ML-r²SCAN+rVV10 gives P63/mmc PdTe(10-10) on F-43m BN(111)A, fit 2 (remark: this method failed a lab check) a work of separation of 0.99 J/m².
ML-r²SCAN+rVV10 predicts that Fm-3m KCl(100) on R-3m LiRhO2(0001) (remark: this method failed a lab check) has a work of separation of 0.59 J/m².
ML-r²SCAN predicts that an YPd3 contact on GaSb(100) has an interface energy of 0.14 J/m².
ML-r²SCANh gives Sc4BN5 (space group Cc) an electronic permittivity of 7.22.
ML-r²SCAN gives Tc-doped Pt at 650 K a free energy of segregation to grain boundaries of 0.01 eV.
ML-r²SCAN gives strontium magnesium pyrophosphate (space group P2_1/c) (for T = 300 K) an isotopically pure lattice thermal conductivity of 2.25 W/(m K).
ML-HSE06 + SOC predicts that the GaSb0.375As0.625/Hg0.375Zn0.125Mg0.5S heterojunction grown on Cd0.125Mg0.875Se(001) (remark: this method failed a lab check) has a hole barrier from the first layer into the second of 1.66 eV.
ML-r²SCAN with HSE06 band edges predicts that an IrO2 contact on AlGaSb2(110) (remark: this method failed a lab check) has an electron barrier of 0.74 eV.
ML-r²SCAN gives Zn4Sc6O12Se (space group I-43m) an electronic permittivity by r2SCAN of 4.43.
ML-r²SCAN gives a stack with a mixed oxide of tungsten (75%) and magnesium (25%) between amorphous SiO2 and amorphous HfO2 (remark: a learned potential made the glass; this method failed a lab check; the HfO2 is largely crystalline) a threshold shift of -0.194 V.
ML-r²SCAN predicts that MgCu6Zn6 (space group Immm) has a plasma frequency of 6.31 eV.
ML-r²SCAN+rVV10 with HSE06 band edges predicts that Cu(110)/monolayer GaS (remark: this method failed a lab check) has an electron barrier of 0.51 eV.
ML-r²SCAN+U and HSE06 gives Hf2TiCr3Cu3O12 (space group P2_1/c) an electronic permittivity of 5.34.
ML-r²SCAN gives La in Al at 800 K a free energy of segregation to grain boundaries of -1.79 eV.
ML-r²SCAN predicts that Zr3WN6 (space group R3) has an electronic permittivity by r2SCAN of 10.4.
ML-r²SCAN+rVV10 with HSE06 band edges gives the point defect N_S in NaAcS2 (space group I4_1/amd) (in the growth limit that most favours this defect) (remark: further charges may be stable) a formation energy with Fermi level in mid gap of 1.76 eV.
ML-r²SCAN+rVV10 gives AsH4In4Br5 (space group P-4) a shear modulus of 7.5 GPa.
ML-HSE06 + SOC predicts that the Ga0.4375In0.5625As/AlP0.8125As0.1875 heterojunction grown on GaAs(001) (remark: this method failed a lab check) has a hole barrier from the first layer into the second of 1.02 eV.
ML-r²SCAN+rVV10 predicts that the (110) surface of AgNO3 (space group P21/m) has a surface energy of 0.32 J/m2.
ML-r²SCAN+rVV10 with HSE06 band edges predicts that the Fm-3m LuS(100)/Amm2 BaTiO3(010) interface (remark: this method failed a lab check) has an electron barrier of 0.18 eV.
ML-r²SCAN predicts that the (110) surface of LiMgZnInO4 (space group I-4m2) (from the bulk band edges) has an ionization potential of 5.82 eV.
ML-r²SCAN+rVV10 gives an I4_1/amd Sn(100)/Fm-3m Co2MnGe(111) junction (remark: this method failed a lab check) a work of separation of 3.29 J/m².
ML-r²SCAN+rVV10 gives La3CoC16 (space group Cm) a formation energy of -0.12 eV/atom.
ML-HSE predicts that CuHgSe2 (space group I-42d) has an estimated band gap of 0.00 eV.